Estimated by a model fitted to DFT

Crystal; System; Method; Equilibrium binding energy at the conduction band's bottom [eV]
4H-SiC; P_C-Ni_i complex; ML-HSE06; 0.7